Estimated by a model fitted to DFT

| compound | space group | case | theory | remark | result |
|---|---|---|---|---|---|
| monoclinic HfO2 | P21/c | Lu on Hf's site next to Sn on Hf's site | ML-HSE06 | shallow levels aren't counted | (1-/0) acceptor level below the conduction band 5.11 eV |
| θ-Al2O3 | C2/m | carbon–lanthanum complex (C_i–La_Al) | ML-estimated HSE06 | shallow levels aren't counted | (1+/2+) double donor level below the conduction band 4.75 eV |
| monoclinic ZrO2 | P21/c | Al on Zr's site next to Ta on Zr's site | ML-HSE06 | shallow levels aren't counted | (0/1+) donor level below the conduction band 4.5 eV |
| alpha-quartz GeO2 | - | nitrogen–iodine complex (N_i–I_O) | ML-estimated HSE06 | shallow levels aren't counted | (2+/3+) triple donor level below the conduction band 4.78 eV |
| rhombohedral LaAlO3 | R-3c | Sc on La's site next to interstitial H | surrogate HSE06 | shallow levels aren't counted | (1-/1+) transition level below the conduction band 0.99 eV |
| wurtzite GaN | - | iron–carbon complex (Fe_i–C_N) | surrogate HSE06 | shallow levels aren't counted | (1+/2+) double donor level below the conduction band 2.54 eV |
| CaF2 | Fm-3m | nitrogen–cobalt complex (N_i–Co_i) | ML-HSE06 | shallow levels aren't counted | (3+/4+) transition level below the conduction band 7.8 eV |
| ZB GaAs | - | sodium–sodium complex (Na_i–Na_Ga) | ML-predicted HSE06 | shallow levels aren't counted | (1-/0) acceptor level below the conduction band 1.31 eV |